Estimated by a model fitted to DFT

At the surrogate HSE06 hybrid DFT level, an O interstitial next to Zn replacing Y in cubic Y₂O₃ (Ia-3) shows an E_bind (isolated defects minus complex) for Zn_Y• + Oᵢ× → (Zn_Y-Oᵢ)• of 1.25 eV.
At the surrogate HSE06 hybrid DFT level, Si replacing O next to Ca replacing Hf in polar orthorhombic HfO₂ (Pca2₁) shows an E_bind (isolated defects minus complex) for Ca_Hf′′ + Si_O•••••• → (Ca_Hf-Si_O)•••• of 3.07 eV.
At the ML-estimated HSE06 hybrid DFT level, Li in an interstitial position next to a substitutional Mg atom in diamond (C) shows an E_bind (isolated defects minus complex) for neutral defects of 5.93 eV.
According to ML-estimated HSE06 hybrid DFT, a Zr antisite on the Hf site next to In replacing Hf in ordered Hf₀.₅Zr₀.₅O₂ (Pc) (an ordered alloy) has an E_bind (isolated defects minus complex) for In_Hf′ + Zr_Hf× → (In_Hf-Zr_Hf)′ of 0.04 eV.
At the ML-estimated HSE06 hybrid DFT level, Mg on Si's site next to Zn on Si's site in diamond cubic Si (Fd-3m) shows an E_bind (isolated defects minus complex) for Mg_Si′ + Zn_Si′ → (Mg_Si-Zn_Si)′′ of 1.34 eV.
According to ML-HSE06 hybrid DFT, Zn replacing Sn next to Cu replacing Sn in cassiterite (SnO₂) has an E_bind (isolated defects minus complex) for neutral defects of 1.3 eV.
At the ML-estimated HSE06 hybrid DFT level, Ta replacing Sc next to Cl replacing O in cubic Sc₂O₃ (Ia-3) shows an E_bind (isolated defects minus complex) for neutral defects of 0.86 eV.
At the ML-predicted HSE06 hybrid DFT level, Sc on Ga's site next to interstitial C in wurtzite GaN (P63mc) shows an E_bind (isolated defects minus complex) for neutral defects of 0.48 eV.